# Approximate values from a learned model for possibly hypothetical materials (not calculations)

According to ML-r2SCAN meta-GGA, Na3Cr2USe6 (C2/m) has an energy of cohesion of 3.81 eV/atom.
At the ML-r2SCAN+rVV10 level, Rb3ZnCl5 (I-42m) shows a hole effective mass in the ab plane of 4.9 m_0.